Estimates for ideal, clean interfaces

I4/mmm La2BiO2(101) on C2/m SrBi2O4(100) by surrogate r2SCAN+rVV10 (remark: this method failed a lab check: work of separation) -> work of separation 0.5 J/m²
Pm-3n Nb3Ge(100) on Ia-3 Sc2O3(100) by surrogate r2SCAN+rVV10 (remark: this method failed a lab check: work of separation) -> work of separation 1.9 J/m²
I4/mcm Mo5Si3(110) on Pm-3m Pd3Sn(110) by surrogate r2SCAN+rVV10 -> work of separation 3.9 J/m²
Ti2N (111)/MgF2 (100) interface by surrogate r2SCAN+rVV10 (remark: this method failed a lab check: work of separation) -> work of separation 0.9 J/m²
Imma BaAg2(011) on P4/mbm Nb3B2(100) by surrogate r2SCAN+rVV10 -> work of separation 2 J/m²
hexagonal La (0001)/NaNO3 (0001) interface by surrogate r2SCAN+rVV10 (remark: this method failed a lab check: work of separation) -> work of separation 3.5 J/m²
MnSb (10-10)/Si3Ge (210) [diamond structure (310)] interface by surrogate r2SCAN+rVV10 (remark: this method failed a lab check: work of separation) -> work of separation 1.8 J/m²
Fd-3m Si(100) on P-4m2 Si3Ge(110) [diamond structure (100)] by surrogate r2SCAN+rVV10 -> work of separation 1.9 J/m²
TiW (110) [bcc (110)]/Ru5Si3 (110) interface by surrogate r2SCAN+rVV10 -> work of separation 5.1 J/m²
Pt (100)/ZnAs2 (100) interface by surrogate r2SCAN+rVV10 (remark: this method failed a lab check: work of separation) -> work of separation 2.8 J/m²
SrSn (010)/Nb2C (100) interface by surrogate r2SCAN+rVV10 -> work of separation 2.1 J/m²
P4/nmm AcOCl(001) on Fm-3m BaF2(110) by surrogate r2SCAN+rVV10 -> work of separation 0.6 J/m²